CaYMgTaO6 in P-1 | ML-evGW0 | predicted band gap 7.21 eV
Sc$_{6}$ZnGa$_{5}$ in Im$\bar{3}$m, No. 229, Ga_Zn–Zn_Ga double antisite, charge: 0 | ML-DFT (r2SCAN) | energy to exchange two nearby atoms -0.02 eV
TmAu(100)/hexagonal boron nitride (0001) contact | ML-r2SCAN+rVV10 with HSE06 band edges (remark: this method failed a lab check; 4f levels left out) | electron barrier 1.43 eV
CrTi$_{2}$V$_{2}$S$_{6}$ in R$\bar{3}$, No. 148 | ML-r2SCAN+rVV10 | shear modulus 67 GPa
R-3m Bi(0001) on P-1 In4Sn3O12(001) | ML-r2SCAN+rVV10 (remark: this method failed a lab check) | work of separation 0.67 J/m²
LaMgSi$_{2}$ in Cmcm, No. 63 | ML-DFT (r2SCAN) | predicted band gap 0.00 eV
Ta$_{3}$Co$_{5}$B$_{2}$ in P4/mbm, No. 127, Co_Ta–Ta_Co double antisite, charge: 0 | ML-DFT (r2SCAN) | energy to exchange two nearby atoms 2.25 eV
Sc6SbN5 in C2/m | ML-DFT (r2SCAN) | bulk modulus 167 GPa